formula & symmetry & functional & hole mass [m_e] \\
\hline
Y3Sb5O12 & I-43m & ML-DFT-r2SCAN & 6.2 \\
KEuP4O12 & P2_1/c & ML-DFT-r2SCAN & 30.1 \\